Estimated by a model fitted to DFT

{"compound": "ferroelectric orthorhombic hafnium dioxide", "system": "In–Sr complex (In_Hf–Sr_Hf)", "method": "ML-predicted HSE06", "binding energy (positive if they attract) (Fermi level at the conduction band's bottom) [eV]": -0.25}
{"compound": "quartz (silicon(IV) oxide)", "space_group": "P3221, #154", "system": "Y–Be complex (Y_Si–Be_i)", "method": "ML-HSE06", "binding energy (positive if they attract) (Y_Si(-1) + Be_i(+2) → Y_Si–Be_i(+1)) [eV]": 3.27}
{"compound": "monoclinic gallia", "system": "Mo–Li complex (Mo_Ga–Li_i)", "method": "ML-HSE06", "binding energy (positive if they attract) (Fermi level at the conduction band's bottom) [eV]": 0.08}
{"compound": "gallium mononitride (GaN)", "system": "Hf–Nb complex (Hf_Ga–Nb_Ga)", "method": "ML-predicted HSE06", "binding energy (positive if they attract) (between neutral defects) [eV]": 0.34}
{"compound": "orthorhombic yttrium(III) fluoride (YF3)", "space_group": "Pnma, #62", "system": "migration of the Pd interstitial, orthorhombic, doubly positive", "method": "ML-HSE06", "migration barrier [eV]": 1.7}
{"compound": "aluminium arsenide (AlAs)", "system": "O–Na complex (O_As–Na_i)", "method": "surrogate HSE06", "remark": "shallow levels aren't counted", "transition level above valence band (+2/0) [eV]": 0.78}
{"compound": "hexagonal lanthanum(III) oxide", "space_group": "P-3m1, #164", "system": "Nb–P complex (Nb_La–P_O)", "method": "ML-estimated HSE06", "binding energy (positive if they attract) (Nb_La(-1) + P_O(-1) → Nb_La–P_O(-2)) [eV]": 0.95}
{"compound": "hexagonal carborundum (SiC)", "space_group": "P63mc, #186", "system": "C-vacancy-assisted migration of C-site Fe, 4H, singly positive", "method": "ML-predicted r2SCAN", "migration barrier [eV]": 4.87}